Neural-network predictions for known or invented materials

SiGe3P4Se14 [C2, no. 5] | ML-r²SCAN | r2SCAN electronic dielectric constant 7.05
crystalline Lu on amorphous HfSiO4 with 2 O/nm² between them | ML-r²SCAN (remark: a learned potential made the glass; this method failed a lab check) | effective gate work function φ_m,eff 3.67 eV